Bi2Ge3O9 (P63/m, No. 176), point defect Pb_Bi by ML-DD-RSH-CAM (remark: further charges may be stable) → transition level above valence band (0/-1) 1.82 eV
ordered Ga0.25Al0.75Sb (P-43m, No. 215), point defect Mg_Al by ML-HSE06 (remark: further charges may be stable) → transition level above valence band (0/-1) 0.04 eV
ReNa5O6 (C2/m, No. 12), point defect W_Re by ML-r2SCAN with HSE06 band edges (remark: further charges may be stable) → transition level above valence band (0/-1) 1.60 eV
CuZn2AlS4 (I-42m), Cu on Zn's site by ML-DD-RSH-CAM (remark: further charges may be stable) → transition level above valence band (0/-1) 1.87 eV